Cs2Bi (P63/mmc), (10-11) surface by ML-r2SCAN+rVV10 -> vacuum work function 1.89 eV
amorphous Sn20P10S70 by ML-r2SCAN with HSE06's shift (remark: a learned potential made the glass; this method failed a lab check) -> predicted optical band gap (Tauc) 1.68 eV
amorphous Sb17Bi12Se44Te27 by ML-r2SCAN with HSE06's shift (remark: a learned potential made the glass; this method failed a lab check) -> predicted optical band gap (Tauc) 0.94 eV
BNO4 (I-4), carbon on the oxygen site by ML-r2SCAN with HSE06 band edges (remark: further charges may be stable) -> (0/1−) level relative to the valence band maximum 4.58 eV